Values estimated by a neural network for real and hypothetical materials (not simulated directly):

1. Li19Mn9Al11O41 (C2/m): ML-r2SCAN+U estimated min. direct gap 1.06 eV
2. RbTa(BO3)2 (C2/c): ML-r²SCAN estimated min. direct gap 4.19 eV
3. Cs2VSeS2 (C2/m): ML-HSE06 estimated min. direct gap 2.22 eV
4. Sr2PtHfO6 (Fm-3m): ML-r²SCAN estimated min. direct gap 2.37 eV
5. LaTeH3SO9 (P-1): ML-HSE06 estimated min. direct gap 5.71 eV
6. Rb2Pu2O7 (C2/m): ML-HSE06 estimated min. direct gap 2.28 eV
7. Na3RbRu2O8 (P-3m1): ML-r²SCAN estimated min. direct gap 1.24 eV
8. YTa3N6 (R3): ML-r²SCAN estimated min. direct gap 2.02 eV
9. In4Tl4(CrO6)3(AsO4)2 (R-3): ML-HSE06 estimated min. direct gap 3.10 eV
10. Rb3Ce3PaS8 (R-3m): ML-HSE06 estimated min. direct gap 2.00 eV
11. CdGaAlSe3S (Cc): ML-HSE06 estimated min. direct gap 2.81 eV
12. CaIn2N2 (C2/c): ML-r²SCAN estimated min. direct gap 1.00 eV
13. HgCd2S3 (Fdd2): ML-r2SCANh estimated min. direct gap 1.54 eV
14. HgCdBr4 (P-4m2): ML-r2SCAN+rVV10 estimated min. direct gap 2.16 eV
15. LiMgF3 (R3c): ML-r2SCAN+rVV10 estimated min. direct gap 8.41 eV
16. Li2NiFe2(AsO3)2(OH)2 (C2/m): ML-r2SCAN+U estimated min. direct gap 2.44 eV
17. Cd3Zn2TeS4 (Imm2): ML-HSE06+D3 estimated min. direct gap 1.48 eV
18. S5N6O5 (Aem2): ML-r2SCAN+rVV10 estimated min. direct gap 2.68 eV
19. Li2SrCl4 (C2/m): ML-r2SCAN+rVV10 estimated min. direct gap 6.00 eV
20. PICl2 (P21/m): ML-HSE06+D3 estimated min. direct gap 3.54 eV
21. Na4Zn2Cd2SnGeO10 (P-1): ML-SCAN estimated min. direct gap 1.73 eV
22. HgAl2SnP4 (I-42m): ML-HSE06 estimated min. direct gap 2.03 eV
23. ZnY2O4 (P3m1): ML-HSE06 estimated min. direct gap 4.63 eV
24. HRhO2 (R-3m): ML-HSE06 estimated min. direct gap 3.45 eV